Neural-network predictions for materials that may not exist.

With ML-r2SCAN, we obtain for Sc2SiTe in #166 a modulus of rigidity (G) of 43 GPa. With ML-r²SCAN+rVV10, we obtain for HfGeS4 in #12 a modulus of rigidity (G) of 21 GPa. With ML-r²SCAN+rVV10, we obtain for chromium tantalate in #109 a modulus of rigidity (G) of 115 GPa. Calculations on SrCuTe2 in P4/nmm with ML-r²SCAN+rVV10 yield a modulus of rigidity (G) of 18 GPa.